## F₄SrZn in Cc, no. 9
ML-hybrid DFT (HSE06) results
predicted E_gap: 7.0 eV

## BaNa2Li2BeO4 in P2
ML-hybrid DFT (HSE06) results
predicted E_gap: 5.0 eV

## ScNb3O6 in R32
ML-GW (G0W0 from r2SCAN) results
predicted E_gap: 1.8 eV

## MnNaO₇Sb₂ in P1, no. 1
ML-hybrid DFT (HSE06) results
predicted E_gap: 2.5 eV